Estimates for ideal, clean interfaces

crystal; theory; remark; ideal work of separation [J m⁻²]
tetragonal W2B(211) grown on cubic GeTe(100); ML-estimated r2SCAN+rVV10; this method failed a lab check: work of separation; 2.62
cubic Sc3InN(100) grown on rhombohedral Ca2AsI(0001); ML-estimated r2SCAN+rVV10; this method failed a lab check: work of separation; 0.38
hexagonal CaAgAs(10-10) grown on trigonal SrGeTeO6(11-22); ML-estimated r2SCAN+rVV10; -; 1.58
tetragonal MoO2(101) grown on orthorhombic CsS(011); ML-estimated r2SCAN+rVV10; this method failed a lab check: work of separation; 0.5
WC-type ZrTe(10-11) grown on orthorhombic Fe3Al2Si4(010); ML-estimated r2SCAN+rVV10; -; 3.02
P63/mmc PtSn(10-10) on Fm-3m TiN(100); ML-estimated r2SCAN+rVV10; -; 1.06
monoclinic Nb2Se3(10-1) grown on trigonal AgScSe2(0001); ML-estimated r2SCAN+rVV10; this method failed a lab check: work of separation; 0.66
hexagonal ZrNi3(10-10) grown on rhombohedral NiS(11-20); ML-estimated r2SCAN+rVV10; -; 3
tetragonal NiF2(100) grown on rhombohedral CuRhO2(10-14); ML-estimated r2SCAN+rVV10; -; 1.5
orthorhombic MgGeN2(100) grown on orthorhombic AlGaN2(010) [wurtzite (10-10)]; ML-estimated r2SCAN+rVV10; -; 4.18
orthorhombic ScGe2(010) grown on cubic Cu3VS4(100); ML-estimated r2SCAN+rVV10; this method failed a lab check: work of separation; 1.86
β-DyH2(110) grown on monoclinic Cu2SiS3(010); ML-estimated r2SCAN+rVV10; this method failed a lab check: work of separation; 1.76
TiN(001) on NiGe(011) (MnP structure); ML-estimated r2SCAN+rVV10; this method has passed no lab check, and failed one on pairs that react; 1.47
P63/mmc Mg(10-10) on Fm-3m MgS(100); ML-estimated r2SCAN+rVV10; this method failed a lab check: work of separation; 0.47
pyrite CuS2(100) grown on tetragonal CuAu(001); ML-estimated r2SCAN+rVV10; -; 1.99
interface between Pt3Sn(111) and Al2O3(0001) (corundum structure); ML-estimated r2SCAN+rVV10; this method failed a lab check: a work of adhesion's change between two substrates; 1.15
tetragonal Y2BiO2(103) grown on tetragonal Mo3B2(201); ML-estimated r2SCAN+rVV10; -; 1.98
Im-3m Na(110) on Pm-3m CsBr(100); ML-estimated r2SCAN+rVV10; this method failed a lab check: work of separation; 0.2
cubic TmAu(100) grown on CsCl-type TiRe(110); ML-estimated r2SCAN+rVV10; -; 3.49
cubic ScS(100) grown on cubic CaO(100); ML-estimated r2SCAN+rVV10; this method failed a lab check: work of separation; 0.53
P213 RhSi(100) on P-3m1 Co2AlSi2(0001); ML-estimated r2SCAN+rVV10; -; 2.75
P21/m MoTe2(001) on Pnma Pt2Ge3(100); ML-estimated r2SCAN+rVV10; -; 1.54
tetragonal InBi(001) grown on rock-salt ThGe(100); ML-estimated r2SCAN+rVV10; -; 0.85
TiAl3-type NbGa3(101) grown on trigonal ZrS2(0001); ML-estimated r2SCAN+rVV10; this method failed a lab check: work of separation; 0.79
L12 Ni3Si(100) grown on rhombohedral HgIn(11-20); ML-estimated r2SCAN+rVV10; -; 2.78
hexagonal WC(10-10) grown on cubic SrO(100); ML-estimated r2SCAN+rVV10; this method failed a lab check: work of separation; 0.81
P42/mnm ZnF2(101) on Fdd2 PdF4(100); ML-estimated r2SCAN+rVV10; -; 1.21
interface between Y(0001) and InTaO4(010) (wolframite structure); ML-estimated r2SCAN+rVV10; this method failed a lab check: a work of adhesion's change between two substrates; 3.29
cubic YSe(100) grown on NaCl-type TbAs(100); ML-estimated r2SCAN+rVV10; -; 1.49
Fm-3m PaN(100) on Fm-3m Au(110); ML-estimated r2SCAN+rVV10; -; 2.57
monoclinic Ni3Sn4(001) grown on cubic AlP(100); ML-estimated r2SCAN+rVV10; this method failed a lab check: work of separation; 1.39
tetragonal TiSb2(110) grown on tetragonal InPS4(100); ML-estimated r2SCAN+rVV10; this method failed a lab check: work of separation; 1.16